These notes report only estimates from a machine-learned model of what the named methods would give, not calculations or measurements. Some random noise has been added.

The value we adopt for the surrogate HSE06 interstitial-to-cluster binding energy of the Mg2V cluster in diamond cubic Si with a single titanium interstitial attached (remark: all defects neutral) is about 1.72 eV.
The surrogate HSE06 data give the binding energy for neutral pair from neutral constituents (positive = bound) for the Pt-Zr pair (Pt_i–Zr_Ge) in diamond-cubic germanium (Fd-3m, cubic) as 2.60 eV.
The incremental interstitial binding energy for one niobium atom in an interstitial position added to the vacancy-centred Se4V cluster in silicon (remark: all defects neutral), according to surrogate HSE06, is 0.70 eV.
In the surrogate HSE06 description of Au substituting for Si neighboring Hf substituting for Si in zinc-blende Si₀.₅Ge₀.₅ (ordered alloy), the E_b (energy released on pairing) for neutral defects is 0.8 eV.
For W on Ge's site next to interstitial Cu in zinc-blende SiGe (F-43m, an ordered alloy), we find the surrogate HSE06 binding energy (positive if they attract) (between neutral defects) to be about 2.3 eV.
Surrogate HSE06 | the F-Na pair (Fᵢ–Naᵢ) in zinc-blende Si₀.₅Ge₀.₅ (ordered alloy phase) | E_bind (neutral pair from neutral constituents, positive = bound) | 1.13 eV
The Eb (positive means attraction) for neutral pair from neutral constituents obtained with surrogate HSE06 for Auᵢ-La_Si in zinc-blende Si₀.₅Ge₀.₅ (ordered alloy structure) is 2.2 eV.
Surrogate HSE06 binding energy (positive if they attract) (between neutral defects) for Ru_Si–V_Si in silicon: about 2.0 eV.
[surrogate HSE06] The pairing energy (neutral pair from neutral constituents, isolated defects minus complex) for Be on Ge's site next to Hf on Ge's site in zinc-blende SiGe (F-43m, an ordered alloy) is 0.5 eV.
The value we adopt for the surrogate HSE06 binding energy of the complex (positive = bound) for neutral defects of a defect pair of substitutional O and interstitial Zr in Si-I is 2.4 eV.
The surrogate HSE06 result for the pair binding energy (energy released on pairing) for neutral pair from neutral constituents of a vacancy of Ge next to As on Si's site in zinc-blende SiGe (F-43m, an ordered alloy) is about 1.8 eV.
Result for Bi on Ge's site next to N on Ge's site in diamond-cubic Ge (Fd-3m), surrogate HSE06 level, binding energy E_b (energy released on pairing) for neutral defects: 1.60 eV.
The association energy (neutral defects, isolated defects minus complex) that surrogate HSE06 assigns to a defect pair of a substitutional Mo dopant and a substitutional Sc dopant (Mo_Si–Sc_Si) in diamond cubic Si (Fd-3m, #227) is 2.6 eV.
[surrogate HSE06] The binding energy (neutral defects, > 0 is attractive) for a tantalum–nickel defect pair (Ta_i–Ni_i) in diamond-cubic Ge (Fd-3m) is 1.3 eV.
